Task: estimate the ML-DFT (r2SCAN) result for a cubic CaPtBi(311) slab in No. 216.
Answer: E_surf 0.79 J/m²

Task: estimate the ML-DFT (r2SCAN) result for hexagonal Sc2CrB6 in No. 191.
Answer: unscreened plasma frequency 2.80 eV

Task: estimate the ML-DFT (r2SCAN) result for triclinic Th21Sc14GaN43 in No. 1.
Answer: predicted band gap 1.48 eV

Q: What does ML-r2SCAN+rVV10 give for a film of Fm-3m BaTe (100) on Pnma GeSe (100) (remark: this method failed a lab check)?
A: The ideal work of separation (W_sep) is 0.43 J/m².